Task: estimate the ML model of the study of a defect (r2SCAN, against HSE06's band edges, with one trapped carrier's self-interaction removed) result for B on Ge's site in GaGe3N5 in P21 (remark: further charges may be stable).
Answer: defect's formation energy in mid-gap, under the growth that favours it 1.88 eV

Q: What does ML-r2SCAN with HSE06 band edges give for Cl substituting for O (ClO) in double perovskite La<sub>2</sub>MgTiO<sub>6</sub> (in the growth regime where the defect forms most readily) (remark: further charges may be stable)?
A: The formation energy with Fermi level in mid gap is 0.94 eV.

Task: estimate the ML model of the study of a defect (r2SCAN, against HSE06's band edges) result for interstitial H in ScWN3 in R3c (remark: further charges may be stable).
Answer: defect's formation energy in mid-gap, under the growth that favours it 0.06 eV

Task: estimate the ML-r2SCAN with HSE06 band edges result for H in an interstitial position (H<sub>i</sub>) in ordered Ga<sub>0.875</sub>Al<sub>0.125</sub>As in F-43m (in the growth regime where the defect forms most readily) (remark: further charges may be stable).
Answer: formation energy with Fermi level in mid gap 2.19 eV

Q: What does ML-r2SCAN+rVV10 with HSE06 band edges give for Ni substituting for Al (NiAl) in K<sub>3</sub>Al<sub>2</sub>As<sub>3</sub> in P2<sub>1</sub>/m (in the growth regime where the defect forms most readily) (remark: further charges may be stable)?
A: The formation energy with Fermi level in mid gap is 0.92 eV.

Q: What does ML-r2SCAN with HSE06 band edges give for Li substituting for Cd (LiCd) in Cd<sub>5</sub>OS<sub>4</sub> in I-4m2 (in the growth regime where the defect forms most readily) (remark: further charges may be stable)?
A: The formation energy with Fermi level in mid gap is 1.52 eV.

Q: What does ML-r2SCAN with HSE06 band edges give for Sb substituting for Ge (SbGe) in ZnGeP<sub>2</sub> in I-42d (in the growth regime where the defect forms most readily) (remark: further charges may be stable)?
A: The formation energy with Fermi level in mid gap is 1.29 eV.

Task: estimate the ML-r2SCAN+rVV10 with HSE06 band edges result for Ge on the Hg site (GeHg) in Cu<sub>2</sub>HgGeTe<sub>4</sub> in I-42m (in the growth regime where the defect forms most readily) (remark: further charges may be stable).
Answer: formation energy with Fermi level in mid gap 0.62 eV

Task: estimate the ML-r2SCAN with HSE06 band edges result for a N-site vacancy (VN) in MgCN<sub>2</sub> in R-3m (in the growth regime where the defect forms most readily) (remark: further charges may be stable).
Answer: formation energy with Fermi level in mid gap 1.60 eV

Task: estimate the ML-r2SCAN with HSE06 band edges result for a Sr self-interstitial (Sr<sub>i</sub>) in SrZn<sub>2</sub>N<sub>2</sub> in P-3m1 (in the growth regime where the defect forms most readily) (remark: further charges may be stable).
Answer: formation energy with Fermi level in mid gap 5.33 eV

Task: estimate the ML-r2SCAN with HSE06 band edges result for Si substituting for B (SiB) in β-SnB<sub>4</sub>O<sub>7</sub> (in the growth regime where the defect forms most readily) (remark: further charges may be stable).
Answer: formation energy with Fermi level in mid gap 1.92 eV

Task: estimate the ML model of the study of a defect (r2SCAN+rVV10, against HSE06's band edges) result for Zn in an interstitial position (Zn<sub>i</sub>) in PSb in F-43m (remark: further charges may be stable).
Answer: defect's formation energy in mid-gap, under the growth that favours it 1.67 eV

Task: estimate the ML-r2SCAN+rVV10 with HSE06 band edges result for an As-site vacancy (VAs) in ordered Ga<sub>0.5</sub>Al<sub>0.5</sub>As in I-42d (in the growth regime where the defect forms most readily) (remark: further charges may be stable).
Answer: formation energy with Fermi level in mid gap 3.04 eV

Q: What does ML-r2SCAN with HSE06 band edges give for F substituting for O (FO) in YPO<sub>4</sub> in I4<sub>1</sub>/amd (in the growth regime where the defect forms most readily) (remark: further charges may be stable)?
A: The formation energy with Fermi level in mid gap is 1.49 eV.

Q: What does ML-r2SCAN with HSE06 band edges give for Yb on Ba's site in Ba2Y2O5 in C2/m (in the growth that favours it most) (remark: further charges may be stable)?
A: The formation energy with Fermi level in mid gap is -0.16 eV.

Q: What does an ML model of the study of a defect (r2SCAN+rVV10, against HSE06's band edges) give for S in an interstitial position (S<sub>i</sub>) in Hg<sub>2</sub>CdTe<sub>2</sub>Se in Cmc2<sub>1</sub> (remark: further charges may be stable)?
A: The defect's formation energy in mid-gap, under the growth that favours it is 1.34 eV.

Task: estimate the ML-r2SCAN with HSE06 band edges result for Cl substituting for O (ClO) in SrWO<sub>4</sub> in I4<sub>1</sub>/a (in the growth regime where the defect forms most readily) (remark: further charges may be stable).
Answer: formation energy with Fermi level in mid gap 1.41 eV

Task: estimate the ML model of the study of a defect (r2SCAN, against HSE06's band edges) result for interstitial H in CuI in Pnma (remark: further charges may be stable).
Answer: defect's formation energy in mid-gap, under the growth that favours it 1.44 eV

Q: What does an ML model of the study of a defect (r2SCAN+rVV10, against HSE06's band edges) give for In on Cd's site in MgCd3S4 in P-43m (remark: further charges may be stable)?
A: The defect's formation energy in mid-gap, under the growth that favours it is -0.52 eV.

Task: estimate the ML-r2SCAN+rVV10 with HSE06 band edges result for C substituting for P (CP) in Sr<sub>2</sub>ZnBiP in P2<sub>1</sub>/m (in the growth regime where the defect forms most readily) (remark: further charges may be stable).
Answer: formation energy with Fermi level in mid gap 2.50 eV

Q: What does an ML model of the study of a defect (r2SCAN, against HSE06's band edges) give for H in an interstitial position (H<sub>i</sub>) in La<sub>4</sub>CrSe<sub>3</sub>O<sub>18</sub> in P31m (remark: further charges may be stable)?
A: The defect's formation energy in mid-gap, under the growth that favours it is 0.18 eV.

Q: What does ML-r2SCAN with HSE06 band edges give for F on Re's site in Ba2Zr3ReF20 in P1 (in the growth that favours it most) (remark: further charges may be stable)?
A: The formation energy with Fermi level in mid gap is 3.24 eV.

Task: estimate the ML-r2SCAN with HSE06 band edges result for Ni substituting for Zr (NiZr) in NaCuZrS<sub>3</sub> in Cmcm (in the growth regime where the defect forms most readily) (remark: further charges may be stable).
Answer: formation energy with Fermi level in mid gap 1.09 eV

Task: estimate the ML-r2SCAN with HSE06 band edges result for Ge on the As site (GeAs) in BeGeAs<sub>2</sub> in I-42d (in the growth regime where the defect forms most readily) (remark: further charges may be stable).
Answer: formation energy with Fermi level in mid gap 0.64 eV